{"formula": "GaNaRb2O3", "sg": "#12", "xc": "ML-r²SCAN", "electron density of states mass [m_e]": 0.39}
{"formula": "FrCsTeF6", "sg": "#143", "xc": "ML-r²SCAN", "electron density of states mass [m_e]": 3.8}
{"formula": "CeO2", "sg": "Fm-3m", "xc": "ML-r²SCAN+U", "electron density of states mass [m_e]": 23.0}
{"formula": "CdS2", "sg": "#205", "xc": "ML-r²SCAN", "electron density of states mass [m_e]": 1.83}